Machine-learning estimates, not calculations

| compound | theory | remark | result |
|---|---|---|---|
| YZn (111) on Ir (111) | estimated r²SCAN+rVV10 | - | work per unit area to separate the interface into two free surfaces 4.26 J/m2 |
| TiRe (110) on ZrIr3 (110) | estimated r²SCAN+rVV10 | - | work per unit area to separate the interface into two free surfaces 5.86 J/m2 |
| Ru (0001)–LiTaO3 (11−20) interface | estimated r²SCAN+rVV10 | this method failed a lab check: a work of adhesion's change between two substrates | reversible work per unit area to separate the interface into two free surfaces 1.6 J/m2 |
| Ag2ZnSiS4 (010) on CuInS2 (101) | estimated r²SCAN+rVV10 | - | work per unit area to separate the interface into two free surfaces 0.62 J/m2 |
| ScB2 (0001) on Ti3AlC2 (0001) | estimated r²SCAN+rVV10 | - | work per unit area to separate the interface into two free surfaces 8.8 J/m2 |
| Cu (111)–B-terminated ScB2 (11−21) interface | estimated r²SCAN+rVV10 | this method has passed no lab check, and failed one on pairs that react | reversible work per unit area to separate the interface into two free surfaces 3.68 J/m2 |
| P63/mmc TiSe(10-10) on Pm-3n W(110) | estimated r²SCAN+rVV10 | - | work per unit area to separate the interface into two free surfaces 3.01 J/m2 |
| NbAs (001) on NbGa3 (001) | estimated r²SCAN+rVV10 | - | work per unit area to separate the interface into two free surfaces 4.1 J/m2 |
| NiB (110) on MgI2 (01-11) | estimated r²SCAN+rVV10 | this method failed a lab check: work of separation | work per unit area to separate the interface into two free surfaces 0.93 J/m2 |
| Tm (0001) on HfS3 (001) | estimated r²SCAN+rVV10 | this method failed a lab check: work of separation | work per unit area to separate the interface into two free surfaces 2.84 J/m2 |
| P63/mmc Ti3AlC2(0001) on R-3m B6O(01-12) | estimated r²SCAN+rVV10 | this method failed a lab check: work of separation | work per unit area to separate the interface into two free surfaces 4.44 J/m2 |
| LaMg (111) on Tc (0001) | estimated r²SCAN+rVV10 | - | work per unit area to separate the interface into two free surfaces 2.94 J/m2 |
| ZrIr3 (110) on FeSe2 (101) | estimated r²SCAN+rVV10 | this method failed a lab check: work of separation | work per unit area to separate the interface into two free surfaces 2.65 J/m2 |
| Co (0001)–Ti2N (111) interface | estimated r²SCAN+rVV10 | this method has passed no lab check, and failed one on pairs that react | reversible work per unit area to separate the interface into two free surfaces 3.65 J/m2 |
| I4/mcm Ta5Si3(101) on Pm-3m ZrIr3(111) | estimated r²SCAN+rVV10 | - | work per unit area to separate the interface into two free surfaces 4.88 J/m2 |
| BiAlO3 (11-20) on Li2Te (110) | estimated r²SCAN+rVV10 | - | work per unit area to separate the interface into two free surfaces 0.96 J/m2 |